Neural-network predictions for known or invented materials (not calculations):

LaNb2Ga4 (space group I4/mmm) / ML-DFT-r2SCAN / lowest principal unscreened plasma frequency: 3.17 eV
ScAu (space group Cmcm) / ML-DFT-r2SCAN / lowest principal unscreened plasma frequency: 3.22 eV
K₈Ga₄CuAu₃ (space group Pm) / ML-r²SCAN+rVV10 / lowest principal unscreened plasma frequency: 0.90 eV
Fe2NiZrN (space group P4/mmm) / ML-DFT-r2SCAN / lowest principal unscreened plasma frequency: 2.98 eV
ZrW₂N₄ (space group P3̄1m) / ML-DFT-r2SCAN / lowest principal unscreened plasma frequency: 1.35 eV
Nb₃Fe₃C (space group Fd3̄m) / ML-DFT-r2SCAN / lowest principal unscreened plasma frequency: 1.92 eV
CaAgN (space group P4/mmm) / ML-DFT-r2SCAN / lowest principal unscreened plasma frequency: 1.37 eV
SnSbTe₂S₂ (space group Pmma) / ML-r²SCAN+rVV10 / lowest principal unscreened plasma frequency: 1.05 eV
Y₃Au₉In₂ (space group Immm) / ML-DFT-r2SCAN / lowest principal unscreened plasma frequency: 3.61 eV
Sr₄TiNb₃N₈ (space group R3̄m) / ML-DFT-r2SCAN / lowest principal unscreened plasma frequency: 3.43 eV
InZrS₂ (space group C2/m) / ML-DFT-r2SCAN / lowest principal unscreened plasma frequency: 1.99 eV
Ba₂Ga₂C₃ (space group P3̄m1) / ML-DFT-r2SCAN / lowest principal unscreened plasma frequency: 1.37 eV
TiIrLi (space group P6̄2m) / ML-DFT-r2SCAN / lowest principal unscreened plasma frequency: 2.53 eV
Y₂MoCo₄Ge₃ (space group P4̄m2) / ML-DFT-r2SCAN / lowest principal unscreened plasma frequency: 1.31 eV
Mg₄Zn₃Al₄ (space group P2/m) / ML-DFT-r2SCAN / lowest principal unscreened plasma frequency: 6.80 eV
BaFe₂Ga (space group Pmmn) / ML-DFT-r2SCAN / lowest principal unscreened plasma frequency: 0.86 eV